# Machine-learning estimates for possibly hypothetical materials (not simulated directly)

Crystal & Symmetry & System & Method & Remark & Result \\
\hline
orthorhombic SiOTe & No. 65 & nitrogen atom occupying a tellurium lattice site & ML-HSE06 & further charges may be stable & (0/-) CTL above the VBM 0.3 eV \\
SrSb3 & C2/m & - & ML-r2SCAN+rVV10 & without LO-TO splitting & ω_max(Γ) 168 cm⁻¹ \\
rhombohedral RuGeO4 & No. 160 & (11-20) face & ML-r2SCAN & - & specific surface energy 1.3 J/m^2 \\
Ir(001)/Y2Si2O7(111) (thortveitite type) stack & - & - & ML-r2SCAN+rVV10 with HSE06 band edges & - & n-SBH 3.0 eV \\
orthorhombic Sr6Pd & No. 62 & (011) face & ML-r2SCAN & - & work function φ 2.5 eV \\
amorphous Ge10Te30Sb48S12 & - & - & ML-r2SCAN+rVV10 & a learned potential made the glass & formation energy 0.0 eV/atom \\
hexagonal ScCoIn & No. 189 & - & ML-r2SCAN & - & plasma frequency 2.1 eV \\
tetragonal Ba2SrF2 & No. 139 & (100) face & ML-r2SCAN+rVV10 & - & specific surface energy 0.4 J/m^2 \\
SrTi0.5Sn0.5O3/LaSc0.75Al0.25O3, coherently strained to (001)-oriented PrScO3 & - & - & an ML model of a dielectric-dependent hybrid+SOC & this method failed a lab check & ΔEc (LaAl0.25Sc0.75O3 relative to SrSn0.5Ti0.5O3) 1.4 eV \\
Be3Zn2Hg2Ge5Os3 & P21 & - & ML-r2SCAN+rVV10 & - & Tr(κL)/3 of the isotopically pure material at room temperature (BTE, r2SCAN functional) 2.6 W m⁻¹ K⁻¹ \\
hexagonal BaNiO3(11-20)/fcc Co(111) interface & - & - & ML-r2SCAN+rVV10 & this method failed a lab check & interface separation energy 2.3 J/m^2 \\
bcc W(100)/tetragonal Ba2ZnN2(001) interface & - & - & ML-r2SCAN+rVV10 & this method failed a lab check & interface separation energy 2.3 J/m^2 \\
orthorhombic NpGa4 & No. 74 & Np and Ga on each other's sites, charge: 0 & ML-r2SCAN & - & defect formation energy E_form of a closely spaced antisite pair 2.2 eV \\
crystalline Zr3WN4 on amorphous SiO2 & - & - & ML-r2SCAN & a learned potential made the glass; this method failed a lab check & Φm,eff 4.3 eV \\
triclinic Ba5V3O12F & No. 1 & oxygen antisite on the fluorine site & ML-HSE06 & further charges may be stable & (0/-) CTL above the VBM 2.4 eV \\
GaSi3–HfO2 interface, with 4.5 interfacial O atoms per nm² & - & - & ML-r2SCAN & a learned potential made the glass & unrelaxed work of adhesion 3.0 J/m^2 \\
rhombohedral Zr3Sb2W2O18 & No. 166 & vacant oxygen site & ML-DD-RSH-CAM & further charges may be stable & (+/0) CTL above the VBM 4.0 eV \\
melt-quenched amorphous La19.6Si10.6Y7.4Ti3.3O40.8N18.3 & - & - & ML-r2SCAN & a learned potential made the glass & predicted electronic gap counting tail states 2.8 eV \\
melt-quenched amorphous B28.2Al17.3O27.3N27.3 & - & - & ML-r2SCAN+rVV10 & a learned potential made the glass & modulus of elasticity in tension 126 GPa \\
hexagonal Nb3ZnC2 & No. 194 & - & ML-r2SCAN & - & formation energy per atom -0.5 eV/atom \\
Bi2CuCoO6 & P-1 & - & ML-r2SCAN+U & - & compression modulus 102 GPa \\
Sr0.5Pb0.5Zr0.75Hf0.25O3/LaScO3 on PrScO3(001) & - & - & an ML model of a dielectric-dependent hybrid+SOC & this method failed a lab check & ΔEv (Sr0.5Pb0.5Zr0.75Hf0.25O3 relative to LaScO3) 0.8 eV \\
amorphous calcium-nickel-phosphorus (69 at.% Ca, 20 at.% Ni and 11 at.% P) & - & - & ML-r2SCAN & a learned potential made the glass & formation energy -0.2 eV/atom \\
GaAs/Al0.6875Ga0.3125As0.5625Sb0.4375 on GaAs(001) & - & - & ML-HSE06+SOC & this method failed a lab check & ΔEv (GaAs relative to Al0.6875Ga0.3125As0.5625Sb0.4375) -0.3 eV \\